{"formula": "solid solution of nitrogen in titanium at a temperature of 500 K", "xc": "ML-r2SCAN meta-GGA", "Gibbs energy of GB segregation [eV]": -0.08}
{"formula": "solid solution of mercury in ruthenium at a temperature of 900 K", "xc": "ML-r2SCAN meta-GGA", "Gibbs energy of GB segregation [eV]": -0.87}
{"formula": "solid solution of tantalum in tungsten at a temperature of 700 K", "xc": "ML-r2SCAN meta-GGA", "Gibbs energy of GB segregation [eV]": -0.20}
{"formula": "Sn in Au at 750 K", "xc": "ML-r2SCAN meta-GGA", "Gibbs energy of GB segregation [eV]": -0.32}
{"formula": "solid solution of hydrogen in copper at a temperature of 700 K", "xc": "ML-r2SCAN meta-GGA", "Gibbs energy of GB segregation [eV]": -0.20}
{"formula": "solid solution of boron in molybdenum at a temperature of 550 K", "xc": "ML-r2SCAN meta-GGA", "Gibbs energy of GB segregation [eV]": -2.96}
{"formula": "solid solution of beryllium in platinum at a temperature of 700 K", "xc": "ML-r2SCAN meta-GGA", "Gibbs energy of GB segregation [eV]": -0.38}
{"formula": "solid solution of arsenic in tantalum at a temperature of 500 K", "xc": "ML-r2SCAN meta-GGA", "Gibbs energy of GB segregation [eV]": -1.44}